These calculated values have been blurred a little, so none is exact

baddeleyite (ZrO2), Hf_Zr-La_Zr pair; approximate HSE06 (remark: the host may rearrange around La_Zr(+2)); reaction energy gain for Hf_Zr(0) + La_Zr(+2) → Hf_Zr–La_Zr(+2): 0.11 eV